Formula	Symmetry	Functional	Predicted E_gap [eV]
Ca₄P₆O₁₉	No. 2	ML-r2SCAN meta-GGA	6.3
Mg₆FePd₂Pt₃	No. 187	ML-r2SCAN meta-GGA	0.0
SnGeP	R-3m	ML-r2SCAN+rVV10	0.0
SrCsH₂Cl	No. 11	ML-r2SCAN+rVV10	3.5
Al₈Ge₂Sb₄TeS	No. 121	ML-r2SCAN meta-GGA	1.1
SrCdHgO₃	No. 58	ML-r2SCAN meta-GGA	1.7
La₃Ni₂Ga₄	No. 156	ML-r2SCAN meta-GGA	0.0
Ti5PdPb2	I4/mcm	ML-r2SCAN meta-GGA	0.0